Neither calculated nor measured, every value below is a machine-learned model's estimate of what the named method would find. Some random noise has been added.

For an extra Cr atom between lattice sites placed at the HfRh-on-Si(001) interface (remark: an idealized interface), the surrogate r2SCAN segregation energy (best interface site versus semiconductor bulk, negative values favour pile-up) is -1.8 eV.
[surrogate HSE06] The neutral complex binding energy for a pair of adjacent defects in bixbyite Sc2O3 comprising La at a site normally held by Sc and substitutional As on the O site is -0.4 eV.
The surrogate HSE06 result for the neutral-pair binding energy (positive when the pair is more stable than its separate neutral parts) of Se occupying one S site and one C atom in an interstitial position in adjacent positions in the bulk 2H-MoS2 lattice is -0.9 eV.
The pairing energy (isolated neutral defects minus neutral pair, positive if bound) for Ru substituting for Sn in the first coordination shell of the As_O substitutional defect in litharge-type SnO, according to surrogate HSE06, is 1.0 eV.
Evaluating the defect binding energy (pair and separate parts all uncharged, positive means bound) for one Fe atom in place of a host Ga atom next to Cr at a site normally held by Ga in GaSb (F-43m) with surrogate HSE06 gives 0.3 eV.
Surrogate HSE06 | the nearest-neighbour pair of the C-on-Si substitution and interstitial N in SiGe | pairing energy (isolated neutral defects minus neutral pair, positive if bound) | about 0.74 eV
As for W-ended tungsten carbide-type WC(0001) coated with Sr(111), with C at an areal density of 5.1 nm^-2 at the boundary (remark: this method has passed no lab check, and failed one on pairs that react), the relaxed work of separation (impurity left on the energetically preferred surface) with surrogate r2SCAN+rVV10 comes out at about 2.7 J/m2.
We consider a single In atom replacing Ge with an empty Si lattice site as its nearest neighbour in SiGe, ordered as zinc blende (the real alloy is random), for which the surrogate HSE06 pairing energy (isolated neutral defects minus neutral pair, positive if bound) is 1.93 eV.
Q: What is the surrogate HSE06 interstitial trapping energy (energy before capture minus energy after, neutral charge states throughout) for H at an interstitial site held at the vacancy-centred Sb2V cluster in germanium? A: about 2.0 eV.
Using surrogate r2SCAN, we find that the interfacial segregation energy for B at an interstitial site where Li meets Ge(001) (remark: an idealized interface) is about -3.39 eV.
For reference, the surrogate r2SCAN segregation energy per atom (most stable interface position minus a position inside the semiconductor) for the V3Ge/Ge(110) interface with substitutional B (remark: an idealized interface) is about -0.9 eV.
